compound & functional & remark & result \\
\hline
amorphous Si62Y38 oxynitride with 29% N & ML-r2SCAN & a learned potential made the glass & predicted bandgap energy with band tails included 3.65 eV \\
melt-quenched amorphous Ge$_{28}$Si$_{11}$Te$_{61}$ & ML-HSE06 & a learned potential made the glass & predicted bandgap without tail states 1.35 eV \\
melt-quenched amorphous Ga$_{12}$Si$_{19}$Se$_{69}$ & ML-r2SCAN+D3 & a learned potential made the glass & predicted bandgap without tail states 1.89 eV \\
amorphous Si46La28Y26 oxynitride with 23% N & ML-HSE06 & a learned potential made the glass & predicted bandgap energy with band tails included 4.36 eV \\
amorphous Si52Ta34Y14 oxide & ML-HSE06 & a learned potential made the glass & predicted bandgap energy with band tails included 5.12 eV \\
amorphous Si61La19Y14Mg6 oxynitride with 14% N & ML-r2SCAN & a learned potential made the glass & predicted bandgap energy with band tails included 3.74 eV \\
melt-quenched amorphous Ge$_{16}$Se$_{64}$S$_{20}$ & ML-HSE06 & a learned potential made the glass & predicted bandgap without tail states 2.51 eV \\
melt-quenched amorphous Si$_{16}$Se$_{66}$S$_{18}$ & ML-HSE06 & a learned potential made the glass & predicted bandgap without tail states 2.58 eV \\
melt-quenched amorphous Ge$_7$Si$_{18}$Sb$_{16}$Se$_{35}$S$_{24}$ & ML-HSE06 & a learned potential made the glass & predicted bandgap without tail states 2.44 eV \\
amorphous Y49Si44Mn7 oxide & ML-HSE06 & a learned potential made the glass & predicted bandgap energy with band tails included 4.99 eV \\
melt-quenched amorphous Ge$_{25}$Si$_{18}$S$_{57}$ & ML-HSE06 & a learned potential made the glass & predicted bandgap without tail states 2.70 eV \\
amorphous Ge12Sb7Se81 & ML-r2SCAN+D3 & a learned potential made the glass & predicted bandgap without tail states 1.55 eV \\